Q: What does ML-r²SCAN give for the (0001) surface of LuCo3GaB (P6/mmm)?
A: The adsorption energy of S by r2SCAN is -2.68 eV.

Q: What does ML-r²SCAN+rVV10 with HSE06 band edges give for a film of Ba$_{2}$ZnSb$_{2}$ (110) on Sr$_{2}$PdO$_{3}$ (001)?
A: The valence offset (film less substrate) is 1.70 eV.

Task: estimate the ML-r²SCAN and HSE06 result for Y2InN3 (Cmce).
Answer: electronic permittivity 6.90

Q: What does an ML model of a dielectric-dependent hybrid + SOC give for the junction between β-Al$_{1.25}$In$_{0.25}$Ga$_{0.5}$O$_{3}$ and β-(Al$_{x}$Ga$_{1-x}$)$_{2}$O$_{3}$ (x = 0.75) grown on β-Ga$_{2}$O$_{3}$(001) (remark: this method failed a lab check)?
A: The electron barrier from the first layer into the second is 0.60 eV.